These calculated values have been blurred a little, so none is exact

At the approximate HSE06 level, substitutional aluminum on the germanium sublattice beside substitutional aluminum on the germanium sublattice in rutile GeO2 [P42/mnm] shows a ε(-1/-2) − E_V of 0.33 eV.

According to approximate HSE06, the 0 state of the Co interstitial in LaAlO3 [R-3c] (rhombohedral, unpaired electrons: 1) has a kinetic barrier to long-range diffusion (in all three dimensions) of 1.55 eV.

At the approximate r2SCAN level, Li_int [+1] in BAs [F-43m] (zinc-blende) shows a migration energy (in all three dimensions) of 1.38 eV.

At the approximate HSE06 level, the 1NN complex of Nb substituting for Hf with a single Ba atom replacing Hf in monoclinic HfO2 shows a binding energy (positive if they attract) (Ba_Hf(-2) + Nb_Hf(-1) → Ba_Hf–Nb_Hf(-3)) of -0.37 eV.

At the approximate HSE06 level, oxygen at a sulfur site paired with the sulfur vacancy in bulk 2H-MoS2 shows a E_B (neutral) of -0.11 eV.

At the approximate r2SCAN level, Hf in interstitial configuration with charge +4 in θ-Al2O3 (remark: The lowest form distorts the whole of the smaller supercell, so paths through it had only the larger one's lighter search; In r2SCAN a form with the displaced host atom further from the guest, or the host further rearranged, lies up to 0.3 eV below the lowest compact form) shows a migration barrier (along [0 1 0]) of 1.93 eV.

According to approximate HSE06, a complex of substitutional S on the O site and a single Ge atom replacing Ga at nearest-neighbour separation in monoclinic Ga2O3 (remark: Ge_Ga–S_O(+5) may not be converged; the host may rearrange around Ge_Ga–S_O(+5)) has a position of the +5/+3 level above the VBM of 0.78 eV.

According to approximate HSE06, Al on Ga's site next to N on O's site in crystalline InGaZnO4, with Ga and Zn ordered in rows has a charge-conserving binding energy for Al_Ga(0) + N_O(0) → Al_Ga–N_O(0) of 0.39 eV.

At the approximate HSE06 level, a complex of Mg in place of one Ga atom and an O atom occupying an As site in zinc-blende GaAs shows a binding energy (positive if they attract) (between neutral defects) of 2.45 eV.

According to approximate HSE06, In on the Ge sublattice paired with substitutional Sn on the Ge site at nearest-neighbour distance in diamond-cubic Ge [Fd-3m] has an energy gain upon In_Ge(-1) + Sn_Ge(0) → In_Ge–Sn_Ge(-1) of -0.65 eV.

According to approximate HSE06, chlorine replacing a carbon atom paired with phosphorus on the silicon site in 4H-SiC [P63mc] has a binding energy (positive if they attract) (Cl_C(+2) + P_Si(+1) → Cl_C–P_Si(+3)) of -0.18 eV.

According to approximate HSE06, a vacant yttrium site beside calcium on the yttrium site in cubic Y2O3 [Ia-3] (remark: the host may rearrange around Ca_Y–v_Y(+1); the host may rearrange around Ca_Y–v_Y(0)) has a charge transition level (+1/0) below the conduction band minimum of 4.6 eV.

At the approximate HSE06 level, the Sc_Al-V_Al pair in wurtzite AlN [P63mc] (remark: Sc_Al–v_Al can rearrange into a lower defect; v_Al can rearrange into a lower defect) shows a binding energy of the pair in charge state +1 of -0.02 eV.

According to approximate r2SCAN, interstitial C diffusion in Nb [Im-3m] (bcc) has a rate-limiting migration barrier (in all three dimensions) of 1.52 eV.

According to approximate HSE06, Zn atom at an interstitial site [+2] in bixbyite Sc2O3 has a kinetic barrier to long-range diffusion (in all three dimensions) of 1.09 eV.

At the approximate HSE06 level, the Te_Si-Zn_Si pair in diamond cubic Si [Fd-3m] shows a binding energy for E_F pinned at the conduction band's bottom of 1.55 eV.

At the approximate HSE06 level, a nearest-neighbor pair of a Zn atom at an interstitial site and a Cu_Zn substitution in wurtzite ZnO shows a binding energy (positive if they attract) (Cu_Zn(0) + Zn_i(+2) + e⁻ → Cu_Zn–Zn_i(+1)) of 2.99 eV.

According to approximate HSE06, a complex of N at an O site and a La vacancy in hexagonal La2O3 (remark: the host may rearrange around N_O(+3); N_O(+3) may not be converged; the host may rearrange around v_La(-1)) has a pair binding energy at total charge +2 of 3.92 eV.

According to approximate HSE06, C on As's site next to interstitial H in CuAu-type InGaAs2 (an ordered alloy) has a binding energy (positive if they attract) (between neutral defects) of 1.7 eV.

At the approximate HSE06 level, the Cl_Te-N_Te complex in sphalerite ZnTe shows an equilibrium binding energy at mid-gap of 0.42 eV.

At the approximate HSE06 level, the Mn_Ga-O_N pair in wurtzite GaN shows an equilibrium binding energy at the conduction band's bottom of 1.12 eV.

At the approximate HSE06 level, a nearest-neighbor pair of a H_i interstitial and Si substituting for B in h-BN [P63/mmc] shows a thermodynamic charge transition level (+2/0) from the valence band of 1.12 eV.

According to approximate HSE06, the first-neighbour pair formed by the V_In defect and F on the O sublattice in bixbyite In2O3 [Ia-3] (remark: the host may rearrange around F_O–v_In(+2); the host may rearrange around F_O–v_In(+1)) has a location of ε(+2/+1) above the valence band edge of 0.84 eV.

According to approximate HSE06, the Ge_Zr-Hf_Zr complex in monoclinic ZrO2 has a binding energy (positive if they attract) (Ge_Zr(0) + Hf_Zr(0) → Ge_Zr–Hf_Zr(0)) of 0.29 eV.

At the approximate r2SCAN level, P atom at an interstitial site in the -1 charge state in YF3 [Pnma] (orthorhombic) shows a long-range migration barrier (along [0 1 0]) of 0.8 eV.

At the approximate HSE06 level, interstitial Br [+1] in TiO2 (anatase) shows a migration barrier (in all three dimensions) of 0.83 eV.

At the approximate HSE06 level, Al on Si's site next to Si on Hf's site in HfSiO4 [I41/amd] (remark: Al_Si–Si_Hf can rearrange into a lower defect) shows a complex binding energy, Al_Si(-1) + Si_Hf(-2) → Al_Si–Si_Hf(-3) of -0.34 eV.

At the approximate HSE06 level, the N_O-N_O pair in rutile SnO2 shows a ε(+2/0) above the valence band maximum of 1.8 eV.

According to approximate HSE06, O on the F sublattice adjacent to one Na atom in place of a host Ca atom in fluorite CaF2 (remark: the host may rearrange around Na_Ca–O_F(+1)) has a +2/+1 level relative to the VBM of 0.72 eV.

According to approximate HSE06, the nearest-neighbour pair of a single P atom replacing Si and O occupying one N site in β-Si3N4 (remark: some electrons of O_N–P_Si(-4) may be the host's own; O_N–P_Si(-4) may not be converged; the host may rearrange around O_N(-1); some electrons of P_Si(-3) may be the host's own) has a binding energy associated with O_N(-1) + P_Si(-3) → O_N–P_Si(-4) of 1.23 eV.

At the approximate HSE06 level, Ag at a site normally held by Cd directly beside an empty Cd lattice site in zinc-blende CdTe [F-43m] (remark: Ag_Cd–v_Cd can rearrange into a lower defect) shows a binding energy associated with Ag_Cd(-1) + v_Cd(0) → Ag_Cd–v_Cd(-1) of 0.22 eV.

According to approximate HSE06, the Ge_Si-V_O pair in α-quartz SiO2 has a binding energy evaluated at mid-gap of 1.32 eV.